crystal; method; remark; effective work function [eV]
crystalline TaZrC2 on amorphous ZrO2 with 2 O/nm² between them; ML-r²SCAN; "a learned potential made the glass; this method failed a lab check"; 4.7
crystalline Ru3Nb on amorphous ZrO2; ML-r²SCAN; "a learned potential made the glass; this method failed a lab check"; 4.2
amorphous HfSiO4/Tc3Ni interface; ML-r²SCAN; "a learned potential made the glass; this method failed a lab check"; 4.4
amorphous SiO2/Cd3Fe interface; ML-r²SCAN; "a learned potential made the glass; this method failed a lab check"; 3.8
amorphous SiO2/Bi3Ag interface; ML-r²SCAN; "a learned potential made the glass; this method failed a lab check"; 4.1
amorphous SiO2/Zn3W interface; ML-r²SCAN; "a learned potential made the glass; this method failed a lab check"; 4.0
largely disordered AgAl on amorphous Al2O3; ML-r²SCAN; "a learned potential made the glass; this method failed a lab check"; 3.7
amorphous HfO2/largely disordered TiZr interface; ML-r²SCAN; "a learned potential made the glass; this method failed a lab check"; 3.6
crystalline Ta3HfN4 on amorphous Al2O3; ML-r²SCAN; "a learned potential made the glass; this method failed a lab check"; 4.7
crystalline MoScN2 on amorphous ZrO2; ML-r²SCAN; "a learned potential made the glass; this method failed a lab check"; 3.7
amorphous HfO2/NbSn interface; ML-r²SCAN; "a learned potential made the glass; this method failed a lab check"; 4.3
amorphous Al2O3/crystalline Zr3AlN4 interface; ML-r²SCAN; "a learned potential made the glass; this method failed a lab check"; 4.0
amorphous HfSiO4/largely disordered HfY interface; ML-r²SCAN; "a learned potential made the glass; this method failed a lab check"; 3.6
amorphous HfO2/GaOs interface; ML-r²SCAN; "a learned potential made the glass; this method failed a lab check"; 3.9
amorphous Al2O3/crystalline Hf3MoN4 interface; ML-r²SCAN; "a learned potential made the glass; this method failed a lab check"; 5.0
Y3Be on amorphous ZrO2; ML-r²SCAN; "a learned potential made the glass; this method failed a lab check"; 3.6